Estimates for ideal, clean interfaces

trigonal Ti₆O(0001) on top of cubic MgS(100) by surrogate r²SCAN+rVV10 (remark: this method failed a lab check: work of separation) → ideal work of separation 1.89 J/m2
Pm-3m Ti3InN(111) on Fm-3m TiC(100) by surrogate r²SCAN+rVV10 → ideal work of separation 3.16 J/m2
Mn5Si3-type Ti₅Si₃(101̄0) on top of tetragonal BaWO₄(101) by surrogate r²SCAN+rVV10 (remark: this method failed a lab check: work of separation) → ideal work of separation 1.06 J/m2
L12 TmIn₃(110) on top of trigonal IrGe₄(101̄1) by surrogate r²SCAN+rVV10 → ideal work of separation 1.88 J/m2
tetragonal Ti₄O₅(100) on top of P-AuBr(001) by surrogate r²SCAN+rVV10 (remark: this method failed a lab check: work of separation) → ideal work of separation 1.58 J/m2
monoclinic BiO₂(100) on top of kesterite-type Cu₂ZnSnS₄(100) by surrogate r²SCAN+rVV10 → ideal work of separation 0.31 J/m2
Fd-3m Bi2Ru2O7(110) on Ama2 Sr2SnS4(010) by surrogate r²SCAN+rVV10 (remark: this method failed a lab check: work of separation) → ideal work of separation 0.96 J/m2
hexagonal Mg(101̄0) on top of fcc Cu(100) by surrogate r²SCAN+rVV10 → ideal work of separation 2.4 J/m2
hexagonal Mo₂GaC(0001) on top of anti-K2NiF4-type Ca₄P₂O(001) by surrogate r²SCAN+rVV10 (remark: this method failed a lab check: work of separation) → ideal work of separation 1.95 J/m2
Al(111) on Pd-ended PdCoO2(0001) (delafossite structure) by surrogate r²SCAN+rVV10 (remark: this method has passed no lab check, and failed one on pairs that react) → ideal work of separation 5.27 J/m2
Pb(111)/TaN-terminated Ta₂N(1̄21̄1) interface by surrogate r²SCAN+rVV10 (remark: this method has passed no lab check, and failed one on pairs that react) → ideal work of separation 1.91 J/m2
cubic YIr₂(110) on top of monoclinic Ga₂Se₃(010) by surrogate r²SCAN+rVV10 (remark: this method failed a lab check: work of separation) → ideal work of separation 2.32 J/m2
orthorhombic YGe(010) on top of NiAs-type RhTe(101̄1) by surrogate r²SCAN+rVV10 → ideal work of separation 2.24 J/m2
orthorhombic CaAg(001) on top of cubic YZn(110) by surrogate r²SCAN+rVV10 → ideal work of separation 1.66 J/m2
B1 CdO(100) on top of orthorhombic KO(110) by surrogate r²SCAN+rVV10 → ideal work of separation 0.66 J/m2
rhombohedral B₁₃C₂(0001) on top of cubic YH₂(111) by surrogate r²SCAN+rVV10 → ideal work of separation 2.49 J/m2
Pm-3m PaIr3(110) on F-43m LiAlSi(110) by surrogate r²SCAN+rVV10 (remark: this method failed a lab check: work of separation) → ideal work of separation 4.12 J/m2
orthorhombic RbO(001) on top of hexagonal CdS(112̄0) by surrogate r²SCAN+rVV10 → ideal work of separation 0.29 J/m2
cubic V₃Sb(100) on top of orthorhombic NdBO₃(101) by surrogate r²SCAN+rVV10 (remark: this method failed a lab check: work of separation) → ideal work of separation 1.64 J/m2
L12 ThRh₃(110) on top of monoclinic Bi₂In₄S₉(001) by surrogate r²SCAN+rVV10 (remark: this method failed a lab check: work of separation) → ideal work of separation 2.79 J/m2
cubic TiIr₃(110) on top of cubic TlBr(100) by surrogate r²SCAN+rVV10 (remark: this method failed a lab check: work of separation) → ideal work of separation 1.06 J/m2
cubic ScAl₃(100) on top of monoclinic Ni₅Ge₃(100) by surrogate r²SCAN+rVV10 → ideal work of separation 3.68 J/m2
Pm-3m ScPd3(100) on Pm-3m YPt3(100) by surrogate r²SCAN+rVV10 → ideal work of separation 5.24 J/m2
cubic Rb₂S(111) on top of monoclinic HfSe₃(001) by surrogate r²SCAN+rVV10 → ideal work of separation 0.26 J/m2
orthorhombic CrSBr(001) on top of tetragonal PtS(110) by surrogate r²SCAN+rVV10 → ideal work of separation 0.34 J/m2
Na(110)/diamond-structured C(001) interface by surrogate r²SCAN+rVV10 (remark: this method failed its lab check) → ideal work of separation 1.21 J/m2
Pm-3m ScRh3(100) on Fddd SrN6(001) by surrogate r²SCAN+rVV10 (remark: this method failed a lab check: work of separation) → ideal work of separation 1.16 J/m2
Pm-3m CuAu3(100) on R-3 Pd20Te7(01-12) by surrogate r²SCAN+rVV10 → ideal work of separation 2.44 J/m2
tetragonal SnO₂(110) on top of cubic YNiBi(110) by surrogate r²SCAN+rVV10 → ideal work of separation 1.71 J/m2
Im-3m Na(110) on P63/mmc Ti(10-10) by surrogate r²SCAN+rVV10 → ideal work of separation 1.21 J/m2
body-centered cubic Nb(110) on top of cubic Cu₃NbSe₄(110) by surrogate r²SCAN+rVV10 (remark: this method failed a lab check: work of separation) → ideal work of separation 1.87 J/m2
Pt3Sn(111) on YPO4(100) (zircon structure) by surrogate r²SCAN+rVV10 (remark: this method failed a lab check: a work of adhesion's change between two substrates) → ideal work of separation 0.73 J/m2